Calculated results with some random noise added

crystal & symmetry & case & functional & remark & result \\
\hline
zinc blende indium phosphide & - & O–vacancy defect pair (O_P–V_P) & approximate DFT-HSE06 & the host may rearrange around O_P–v_P(+2); at or just beyond a band edge in HSE06 & (+4/+2) transition level above the valence band -0.32 eV \\
α-alumina & R-3c, No. 167 & Si–Zr defect pair (Si_Al–Zr_Al) & approximate DFT-HSE06 & - & (0/-2) transition level above the valence band 6.97 eV \\
zircon-type hafnium silicate & - & La–Si defect pair (La_Hf–Si_Hf) & approximate DFT-HSE06 & - & (0/-1) acceptor level above the valence band 1.48 eV \\
wurtzite ZnO & P63mc & Cu on Zn's site next to S on O's site & approximate DFT-HSE06 & Cu_Zn–S_O can rearrange into a lower defect & (+2/+1) double donor level above the valence band 0.46 eV \\
monoclinic hafnium oxide & P2_1/c, No. 14 & Sn–Y defect pair (Sn_Hf–Y_Hf) & approximate DFT-HSE06 & - & (-1/-3) transition level above the valence band 4.85 eV \\
diamond cubic silicon & - & Au–In defect pair (Au_Si–In_Si) & approximate DFT-HSE06 & - & (+1/0) donor level above the valence band -0.19 eV \\
monoclinic zirconia & P2_1/c, No. 14 & Al–Ga defect pair (Al_Zr–Ga_Zr) & approximate DFT-HSE06 & the host may rearrange around Al_Zr–Ga_Zr(+1) & (+1/0) donor level above the valence band 0.77 eV \\
wurtzite gallium nitride & - & Fe–N defect pair (Fe_Ga–N_i) & approximate DFT-HSE06 & - & (+1/0) donor level above the valence band 1.53 eV \\
alpha-quartz silica & P3_221, No. 154 & Hf–Zr defect pair (Hf_Si–Zr_Si) & approximate DFT-HSE06 & - & (+1/0) donor level above the valence band 0.03 eV \\
CuAu-I ordered As2GaIn & - & Be–vacancy defect pair (Be_Ga–V_In), ordered alloy phase & approximate DFT-HSE06 & Be_Ga–v_In(-3) can rearrange into a lower defect; Be_Ga–v_In can rearrange into a lower defect; at or just beyond a band edge in HSE06 & (-2/-3) triple acceptor level above the valence band 0.13 eV \\
4H-silicon carbide & - & Al–Be defect pair (Al_Si–Be_Si) & approximate DFT-HSE06 & - & (-1/-2) double acceptor level above the valence band 0.49 eV \\
h-BN & P63/mmc & Be on B's site next to a vacancy of N & approximate DFT-HSE06 & - & (0/-1) acceptor level above the valence band 5.02 eV \\
IGZO (InGaZnO4) & P2/m, No. 10 & N–W defect pair (N_O–W_In), ordered alloy phase & approximate DFT-HSE06 & - & (+2/+1) double donor level above the valence band 2.26 eV \\
HZO (HfZrO4) & Pc, No. 7 & W–H defect pair (W_Hf–H_i), ordered alloy phase & approximate DFT-HSE06 & - & (0/-1) acceptor level above the valence band 3.94 eV \\
hexagonal lanthanum oxide & P-3m1, No. 164 & Y dopant on a La site & approximate DFT-HSE06 & a level of Y_La(-1) may be missing & (0/-1) acceptor level above the valence band 4.42 eV \\
wurtzite AlN & P63mc & O on N's site next to Zr on Al's site & approximate DFT-HSE06 & - & (0/-1) acceptor level above the valence band 4.5 eV \\
beta-silicon nitride & - & Al–Ti defect pair (Al_Si–Ti_Si) & approximate DFT-HSE06 & - & (0/-1) acceptor level above the valence band 0.23 eV \\
zirconium silicate (ZrSiO4) & I4_1/amd, No. 141 & H–H defect pair (H_i–H_i) & approximate DFT-HSE06 & - & (+2/0) transition level above the valence band 3.55 eV \\